Estimates, from a fitted model

ML-estimated Debye θ [K]
Ca0.97Sm0.03Sn6W6: 316
LuMn2P2: 351
orthorhombic YFeGe3 (#65): 314
Sr0.05Zn0.95O: 405
GdGa10.35Fe1.65: 318
Hg0.1Pb3.9Te3: 152
Na2Si2P2O: 372
Sr2Ca2Cu3HgO8: 378